Approximate values from a learned model for materials that may not exist (not calculations).

1. Ti3Cu4/4H-SiC (0001) metal-semiconductor junction: ML-r2SCAN with HSE06 band edges (remark: this method failed a lab check) electron barrier 1.2 eV
2. amorphous Ni88Si12 oxide: ML-r2SCAN+rVV10 (remark: a learned potential made the glass) formation energy -1.7 eV/atom